Rough figures, taken from calculations and perturbed at random

| formula | system | functional | remark | result |
|---|---|---|---|---|
| baddeleyite-type HfO2 | Y substituting for Hf adjacent to W substituting for Hf | approximate HSE06 | - | 0/-1 charge-state transition energy above the VBM 3.82 eV |
| Hf0.5Zr0.5O2 in hafnia's polar orthorhombic form, with Hf and Zr in alternate (001) planes | 1NN complex of substitutional Ti on the Hf site with N substituting for O | approximate HSE06 | - | -2/-3 charge-state transition energy above the VBM 5.73 eV |
| corundum (Al2O3) | complex of substitutional fluorine on the oxygen sublattice and an aluminum vacancy | approximate HSE06 | the host may rearrange around F_O–v_Al(+1) | thermodynamic charge transition level (+1/0) from the valence band 1.11 eV |